Estimated by a model fitted to DFT

wurtzite beryllium oxide, rhenium incorporated on the beryllium sublattice paired with a beryllium antisite on the oxygen site (ReBe–BeO) by ML-estimated HSE06 (remark: shallow levels aren't counted) → transition level below conduction band (+3/+2) 7.51 eV
HZO in Pc, no. 7, yttrium incorporated on the zirconium sublattice paired with calcium incorporated on the hafnium sublattice (YZr–CaHf), alloy in an ordered configuration by ML-estimated HSE06 (remark: shallow levels aren't counted) → transition level below conduction band (0/-1) 4.68 eV
alpha-aluminum oxide in R-3c, no. 167, nitrogen at an interstitial site paired with tin incorporated on the aluminum sublattice (N_i–Sn_Al) by ML-estimated HSE06 (remark: shallow levels aren't counted) → transition level below conduction band (+2/+1) 5.81 eV
monoclinic gallium(III) oxide, silicon incorporated on the oxygen sublattice paired with rhenium incorporated on the gallium sublattice (SiO–ReGa) by surrogate HSE06 (remark: shallow levels aren't counted) → transition level below conduction band (+4/+2) 2.68 eV
Si2N2O in Cmc21, Be on Si's site next to a vacancy of N by ML-estimated HSE06 (remark: shallow levels aren't counted) → transition level below conduction band (+2/+1) 6.34 eV
cubic BN, complex formed by chlorine at an interstitial site and zinc at the boron position by estimated HSE06 (remark: shallow levels aren't counted) → transition level below conduction band (0/-1) 1.32 eV
bixbyite scandia, indium incorporated on the scandium sublattice paired with carbon incorporated on the scandium sublattice (InSc–CSc) by surrogate HSE06 (remark: shallow levels aren't counted) → transition level below conduction band (-1/-3) 0.94 eV
cuprite copper(I) oxide, oxygen antisite on the copper site paired with fluorine incorporated on the oxygen sublattice (OCu–FO) by ML-estimated HSE06 (remark: shallow levels aren't counted) → transition level below conduction band (+1/0) 1.66 eV
wurtzite gallium nitride, manganese incorporated on the gallium sublattice paired with iron incorporated on the gallium sublattice (MnGa–FeGa) by estimated HSE06 (remark: shallow levels aren't counted) → transition level below conduction band (+1/0) 2.28 eV
monoclinic hafnia, calcium incorporated on the hafnium sublattice paired with arsenic incorporated on the oxygen sublattice (CaHf–AsO) by estimated HSE06 (remark: shallow levels aren't counted) → transition level below conduction band (-2/-3) 2.52 eV
beta-Si3N4 in P63/m, La on Si's site next to interstitial O by ML-estimated HSE06 (remark: shallow levels aren't counted) → transition level below conduction band (0/-1) 4.39 eV
wurtzite aluminum nitride, zirconium incorporated on the aluminum sublattice paired with cadmium incorporated on the aluminum sublattice (ZrAl–CdAl) by ML-predicted HSE06 (remark: shallow levels aren't counted) → transition level below conduction band (+1/0) 5.16 eV